Machine-learning estimates

ML-DFT (r2SCAN) run on VPd₁₄Zn (P4/mmm) finished: rms Fermi velocity ⟨v_F²⟩^(1/2) = 2.81 ×10⁵ m/s
ML-r²SCAN+rVV10 run on CuAl2-type Ta₂Si(101)/Ag(001) interface (remark: this method failed a lab check) finished: work of adhesion Wad (at most 2γ_metal) = 2.64 J/m²
ML-DFT (r2SCAN) run on spinel CuCrTiS₄ (Imma) finished: elastic tensor component C12 = 58 GPa
ML-DFT (r2SCAN) run on Ga₂CO (I4̄2d) finished: ΔE to next CB = 2.30 eV
ML-DFT (r2SCAN) run on Li₄Mn₂Te₃Se (Pna2₁) finished: E(lowest non-FM order) − E(FM) = -126 meV per magnetic atom
ML-DFT (r2SCAN) run on Lu₂VPO₈ (I4₁/amd), at 300 K finished: frequency below which phonons contribute 50% of κL = 65.2 cm-1
ML-r²SCAN+U run on Ba₃CrH₂O₉ (P3̄m1) finished: elastic tensor component C33 = 115 GPa
ML-DFT (r2SCAN) run on Sn2GaS (Cmcm) finished: transverse elastic wave velocity vt = 1.84 km s⁻¹
ML-DFT (r2SCAN) run on Al7Ta16SbO48 (Fmmm) finished: V/N = 10.8 A^3/atom
ML-DFT (r2SCAN) run on Pd₄AuBi (C2/m) finished: maximum plasma frequency = 5.29 eV
ML-r²SCAN+rVV10 run on AgMgGaS3 (Cm), at 300 K finished: c-axis lattice thermal conductivity = 1.95 W/m·K
ML-DFT (r2SCAN) run on Gd24Zn3FeS20 (C2/m) finished: elastic tensor component C12 = 45 GPa